Compound & Symmetry & Functional & Remark & Highest Γ-point phonon frequency [cm^-1] \\
\hline
Mg2In2Ir2SBr14 & R-3m & ML-r2SCAN+rVV10 & without LO-TO splitting & 322 \\
TlAlTiSiO6 & I4_1/a, #88 & ML-r2SCAN+U+rVV10 & without LO-TO splitting & 1119 \\
CsHI2 & Pmn2_1, #31 & ML-r2SCANh & without LO-TO splitting & 1130 \\
PdCoAs2O7 & P1 & ML-r2SCAN+U & without LO-TO splitting & 890 \\
Ag2In2TeO3 & C2, #5 & ML-r2SCAN+rVV10 & without LO-TO splitting & 552 \\
SrMn2PN & Cmcm, #63 & ML-r2SCAN & without LO-TO splitting & 656 \\
CaCO3 & C222_1, #20 & ML-r2SCAN+U & without LO-TO splitting & 1528 \\
double perovskite Sr2TmSbO6 & - & ML-r2SCAN & without LO-TO splitting & 755 \\
NaGaSe2 & R-3m & ML-r2SCAN & without LO-TO splitting & 237 \\
Sr3Mg2NiBr8F4 & P-42_1c, #114 & ML-r2SCAN+U & without LO-TO splitting & 420 \\
Sc2TiNiO4 & P4/mmm, #123 & ML-r2SCAN+U & without LO-TO splitting & 601 \\
Rb9At4I2BrCl2 & Immm, #71 & ML-r2SCAN+rVV10 & without LO-TO splitting & 148 \\
BiMoO4F & P21/c & ML-r2SCAN & without LO-TO splitting & 932 \\
KLaNb4O12 & Amm2, #38 & ML-r2SCANh & without LO-TO splitting & 937 \\
Tl2Ga4Te9 & P-1, #2 & ML-r2SCAN+rVV10 & without LO-TO splitting & 232 \\
Rb2Li2CrO4 & P3, #143 & ML-r2SCAN+U & without LO-TO splitting & 781 \\
Sr3Zr2Ni2As4 & P-3m1 & ML-r2SCAN & without LO-TO splitting & 251 \\
RhBr4 & P2_1/c, #14 & ML-r2SCAN+rVV10 & without LO-TO splitting & 266 \\
Sr2NiN2 & I4/mmm, #139 & ML-r2SCAN & without LO-TO splitting & 761 \\
Ag3AuS2 & I4_132, #214 & ML-r2SCAN+rVV10 & without LO-TO splitting & 318 \\
Ba3Cu2Si5SnP10 & I-4 & ML-r2SCAN & without LO-TO splitting & 495 \\
BeAs2O6 & C2 & ML-r2SCAN & without LO-TO splitting & 1005 \\
YIrSeO2 & Pnma, #62 & ML-HSE06+D3 & without LO-TO splitting & 616 \\
Tm(SeO3)F & P2_1/c, #14 & ML-r2SCAN & without LO-TO splitting & 840 \\